A fitted model's guesses:

Within ML-HSE06, LiZn6Al17Se32 (P-4) is found to have a density of 4.10 g/cm3. Ge1 La1 N1 Zn2 (Cmcm) was studied in ML-r²SCAN, where its electronic DOS g(EF) equals 0.126 per eV per atom. Within ML-r²SCAN+rVV10, Cl1 Se1 Si1 (C2/m) is found to have an energy offset between the first and second valence bands of 0.705 eV. Within ML-r²SCAN with HSE06 band edges, the Pt7Cu/3C-SiC (001) contact (remark: this method failed a lab check) is found to have a hole injection barrier of 1.46 eV. AgCuAl2Se4 (I-42m) was studied in ML-r²SCAN, where its elastic constant C11 equals 86 GPa. Within ML-r²SCAN, Ag1 Al4 Y5 (P4/mmm) is found to have an ε2 at 3 eV excluding the intraband (Drude) term of 13.6. CuIrO2 (C2/m) was studied in ML-r²SCAN, where its asymptotic Curie temperature equals -24 K. Within ML-r²SCAN, Ag2 Ge1 La1 Pd1 (Imm2) is found to have a density of electronic states at εF of 0.502 per eV per atom. Within ML-r²SCAN, Co5 La1 Zr4 (P4/mmm) is found to have an ε2 at 2 eV excluding the intraband (Drude) term of 19.2. Within ML-HSE06, Ge2 Mg3 Na2 (P2/c) is found to have a density of 2.70 g/cm3. Within ML-HSE06, Cu2 Mo1 Te4 (I-43m) is found to have an estimated band gap including spin-orbit coupling of 0.74 eV. Mg2Rh2Ga3 (C2/m) was studied in ML-r²SCAN, where its ε2 at 1.25 eV excluding the intraband (Drude) term equals 22.4.